ML-r2SCAN meta-GGA gives monoclinic Ag2 Ca3 Sn4 (C2/m, #12) an elastic modulus c<sub>66</sub> of 26.5 GPa. ML-r²SCAN shifted to the HSE06 gap predicts that tetragonal Bi4 Hf3 Li4 Na2 S15 (I-42m, #121) has an energy at which direct absorption first reaches 10 per micrometre of 2.66 eV. ML-r2SCAN meta-GGA predicts that triclinic Li2 Mn1 S5 Sb2 Si1 Te5 (P-1, #2) has a predicted E<sub>g</sub> (with SOC) of 0.22 eV. ML-r2SCAN meta-GGA predicts that triclinic Al5 B4 Ba2 Rh8 (P-1, #2) has a universal anisotropy factor A<sub>U</sub> of 0.56. ML-r²SCAN+rVV10 predicts that orthorhombic Au1 Ba2 Te5 Zr1 (Cmc2<sub>1</sub>, #36) has a V/N of 33.4 Å³/atom. ML-r²SCAN+rVV10 gives triclinic C<sub>12</sub>H<sub>10</sub>CuIN<sub>4</sub> (P-1, #2) a gap to the next-higher conduction band of 0.07 eV. ML-r²SCAN shifted to the HSE06 gap gives rhombohedral bismuth(III) fluoride (BiF<sub>3</sub>) (R-3c, #167) a c-axis refractive index at 589 nm of 1.76. ML-r²SCAN+rVV10 predicts that amorphous Si<sub>0.5</sub>Hf<sub>0.3</sub>Ba<sub>0.2</sub>O<sub>x</sub> (remark: a learned potential made the glass) has an average cation coordination number of 5.32.